Surrogate-model predictions

| crystal | method | remark | work of separation [J/m²] |
|---|---|---|---|
| Sr (001) on MnP-structured IrSi (011) | surrogate r2SCAN+rVV10 | this method has passed no lab check, and failed one on pairs that react | 2.24 |